Approximate values from a learned model for possibly hypothetical materials

With ML-r2SCAN, we obtain for CoY$_{3}$Si$_{3}$ (C2/m) a binding energy per atom relative to free atoms (SOC included) of 5.17 eV per atom. Calculations on P replacing S in GeAsS (Pnna) with ML-r²SCAN+rVV10 with HSE06 band edges (remark: further charges may be stable) yield a transition level ε(-1/0) measured down from the CBM of 1.36 eV. With ML-r²SCAN+rVV10, we obtain for TeO (P1) (temperature: 300 K) a percentage contribution of tunneling to thermal conductivity of 8.7. Calculations on LiAg3Hg2Ge2Te8 (Cm) with ML-HSE06 yield a magnetic moment per atom of 0.000 μ_B/atom. Calculations on As on O's site in Zn4V2O9 (P21) with ML-r²SCAN, against HSE06's band edges yield an ionisation energy of the defect's deepest level with respect to the closer band edge of 1.79 eV. Calculations on CuLa$_{2}$PSe (P2$_{1}$/m) with ML-r2SCAN yield an interband part of Im ε(ω) at a photon energy of 1 eV of 10.6. Calculations on Ga$_{4}$Ir$_{4}$La$_{3}$ (I$\bar{4}$3m) with ML-r2SCAN yield a R at λ = 550 nm of 44.4 %. Calculations on W$_{4}$Ho$_{8}$Y$_{12}$O$_{33}$ (C222) with ML-r²SCAN+U shifted to the HSE06 gap yield a direct-transition absorption onset at α = 10 × 10⁴ cm⁻¹ of 2.78 eV. Calculations on Cu on Nb's site in Cu3NbSe2S2 (Cmm2) (in the growth that favours it most) with ML-r²SCAN with HSE06 band edges (remark: further charges may be stable) yield a formation energy at the VBM for charge state 0 of 1.31 eV. With ML-r²SCAN+U, we obtain for MgNi2O4 (I41/a) a F$_{vib}$(1000 K) of -162 meV atom⁻¹. Calculations on C$_{17}$H$_{15}$NO$_{4}$Re (Pnma) with ML-r²SCAN+rVV10 yield a density of states effective mass of holes of 11.5 mₑ. With ML-r²SCAN shifted to the HSE06 gap, we obtain for K3ZnB5O10 (Pmm2) a long-wavelength Δn of 0.0265.